{"formula": "TbMg2Ag", "sg": "F-43m", "xc": "ML-DFT (r2SCAN)", "intrinsic resistivity at 300 K [μΩ·cm]": 27}
{"formula": "Pm3Sn2Sr2", "sg": "P-3m1, No. 164", "xc": "ML-DFT (r2SCAN)", "remark": "4f levels left out", "estimated E_gap [eV]": 0.0}